These calculated values have been blurred a little, so none is exact

crystal & space group & system & functional & remark & result \\
\hline
sapphire (Al2O3) & - & Ga-on-Al substitution next to Ti on the Al sublattice & approximate HSE06 & some electrons of Ga_Al(-2) may be the host's own & binding energy (attraction positive) for Ga_Al(-2) + Ti_Al(-1) → Ga_Al–Ti_Al(-3) -0.25 eV \\
baddeleyite-type HfO2 & - & nearest-neighbor pair of a missing O atom and an Y atom occupying a Hf site & approximate HSE06 & - & complex binding energy for total charge 0 0.59 eV \\
β-Ga2O3 & - & Cl on O's site next to Cl on O's site & approximate HSE06 & - & neutral complex dissociation energy 0.16 eV \\
diamond cubic Si & Fd-3m & one C atom in an interstitial position and Sn substituting for Si on neighbouring sites & approximate HSE06 & - & binding energy (positive if they attract) (between neutral defects) -0.27 eV \\
4H-SiC & - & complex of nitrogen at a carbon site and interstitial oxygen & approximate HSE06 & - & complex binding energy for total charge +1 0.54 eV \\
wurtzite GaN & - & Al on Ga's site next to C on Ga's site & approximate HSE06 & at or just beyond a band edge in HSE06 & (+1/0) level measured from the valence band maximum 3.47 eV \\
diamond (C) & - & substitutional magnesium on the carbon sublattice paired with a Si_C substitution & approximate HSE06 & - & transition level above valence band (-1/-2) 4.77 eV \\
Hf0.5Zr0.5O2 in hafnia's polar orthorhombic form, with Hf and Zr in alternate (001) planes & - & first-neighbour pair formed by substitutional Sr on the Hf site and a single Sc atom replacing Hf & approximate HSE06 & - & charge-neutral pair binding energy 0.61 eV \\